Surrogate-model predictions for possibly hypothetical materials (not first-principles results):

formula  space group  functional  estimated onset above band gap [eV]
ordered Ba0.2Sr0.8Te  I4/mmm  ML-r2SCAN+rVV10 shifted to the HSE06 gap  0.607
C5H4Br13Ni5N  P-1  ML-r2SCAN+rVV10 shifted to the HSE06 gap  0.152
strontium barium tungsten oxide Sr2BaWO6  I4/m  ML-r2SCAN shifted to the HSE06 gap  0.356
tin manganese oxide SnMn3O8  P1  ML-r2SCAN+U shifted to the HSE06 gap  0.185
lanthanum chromium sulfide LaCrS3  Pnma  ML-r2SCAN shifted to the HSE06 gap  0.558
calcium tin bromide CaSn3Br8  R-3m  ML-r2SCAN+U+rVV10 shifted to the HSE06 gap  0.367
tripotassium arsenide  P6_3cm  ML-r2SCAN+rVV10 shifted to the HSE06 gap  0.139
ordered Cs0.5Na0.5Cl  P4/nmm  ML-r2SCAN+rVV10 shifted to the HSE06 gap  0.114
LiNbO3  Pm-3m  ML-r2SCAN shifted to the HSE06 gap  0.799
CdAl4P4Se  R3m  ML-r2SCAN shifted to the HSE06 gap  0.894
YAlSeS2  Cmc2_1  ML-r2SCAN+rVV10 shifted to the HSE06 gap  0.371
sodium strontium protactinium oxide Na3Sr2PaO6  P2_1  ML-r2SCAN+rVV10 shifted to the HSE06 gap  0.256
1:2 ordered perovskite barium magnesium tantalum oxide  -  ML-r2SCAN shifted to the HSE06 gap  0.366
calcium chromium iodide CaCrI5  C2/c  ML-r2SCAN shifted to the HSE06 gap  0.172
Sr2(HF)3(AsF6)(BF4)2F  P6_3/mmc  ML-r2SCAN shifted to the HSE06 gap  0.410
chromium molybdenum oxide CrMoO5  Pnma  ML-r2SCAN+U shifted to the HSE06 gap  0.083
Cs2NpF6  C2  ML-r2SCAN shifted to the HSE06 gap  2.130
BaMn2GeTe2S10  P-1  ML-r2SCAN+U shifted to the HSE06 gap  0.118
Cs2InBr3F2  P4/mmm  ML-r2SCAN shifted to the HSE06 gap + spin-orbit coupling  0.415
Li2HgGeSe4  P-42m  ML-r2SCAN shifted to the HSE06 gap  0.070
barium bismuth titanate  P1  ML-r2SCAN shifted to the HSE06 gap  0.440
Ce2Mn5Si5SeO18  R-3m  ML-r2SCAN+U shifted to the HSE06 gap  0.112
CsPb2VF8  R-3  ML-r2SCAN+U shifted to the HSE06 gap  2.091
bismuth trichloride  P-31m  ML-r2SCAN+rVV10 shifted to the HSE06 gap  0.188